Crystal, Space group, Theory, Least unscreened plasma energy over polarisations [eV]
MgSc4NiAg4Pd, P4/mmm, ML-r²SCAN, 4.27
LaCu2Ga, R-3m, ML-r²SCAN, 3.50
Ca4Pt2AgAu, R-3m, ML-r²SCAN, 5.30
Ti7Al6, I4/mmm, ML-r²SCAN, 1.73